Estimates, from a fitted model

Each compound, then its ML-estimated Debye temperature Θ_D [kelvins]
P12Ru4Te 536
Ag2Ca2F2OTi2 321
gold palladium telluride (Au0.27Pd0.73Te2) 197
calcium iron rhenium sulfide (Ca2FeReS6) (#225) 301
Nd2Sb5 213
ZrHfTaN3 505
ytterbium germanide (Yb7Ge3) (#186) 192
magnesium titanium oxide (MgTiO) (#216) 635